Within ML-r²SCAN+rVV10, Ho4P3 (I-43d) is found to have a reflectivity for light of wavelength 633 nm of 37 %.